amorphous SiMgLuAlON (24.6 at.% Si, 8.6 at.% Mg, 6 at.% Lu, 3.9 at.% Al, 25 at.% O and 31.8 at.% N) | ML-r2SCAN meta-GGA (remark: a learned potential made the glass) | ε(0) 10
amorphous boron silicon zirconium oxide (Si/(B+Si+Zr) = 0.16, Zr/(B+Si+Zr) = 0.04) | ML-r2SCAN meta-GGA (remark: a learned potential made the glass) | ε(0) 3.8
amorphous niobium tantalum oxide (Nb0.73Ta0.27O2.5) | ML-r2SCAN meta-GGA (remark: a learned potential made the glass) | ε(0) 23
amorphous indium zinc germanium oxide (Zn/(In+Zn+Ge) = 0.37, Ge/(In+Zn+Ge) = 0.06) | ML-r2SCAN meta-GGA (remark: a learned potential made the glass) | ε(0) 15
amorphous SiAlON (25.8 at.% Si, 16.5 at.% Al, 20.8 at.% O and 37 at.% N) | ML-r2SCAN meta-GGA (remark: a learned potential made the glass) | ε(0) 8
amorphous Si61B21Ni9Ca9 oxide | ML-r2SCAN meta-GGA (remark: a learned potential made the glass) | ε(0) 4.9
amorphous Ni56Pb44 oxide | ML-r2SCAN meta-GGA (remark: a learned potential made the glass) | ε(0) 17
amorphous Y–Zr–Se (43 at.% Y, 14 at.% Zr and 43 at.% Se) | ML-r2SCAN meta-GGA (remark: a learned potential made the glass) | ε(0) 18
amorphous SiYON (32.1 at.% Si, 4.4 at.% Y, 48.9 at.% O and 14.6 at.% N) | ML-r2SCAN meta-GGA (remark: a learned potential made the glass) | ε(0) 6.4
amorphous tin niobium lanthanum oxide (La/(Sn+Nb+La) = 0.1, Nb/(Sn+Nb+La) = 0.09) | ML-r2SCAN meta-GGA (remark: a learned potential made the glass) | ε(0) 16
amorphous Lu–W–N (24 at.% Lu, 11 at.% W and 65 at.% N, 2.854 g/cc) | ML-r2SCAN meta-GGA (remark: a learned potential made the glass) | ε(0) 16
amorphous Ge–Te–Se–S (17 at.% Ge, 36 at.% Te, 27 at.% Se and 20 at.% S) | ML-r2SCAN meta-GGA (remark: a learned potential made the glass) | ε(0) 14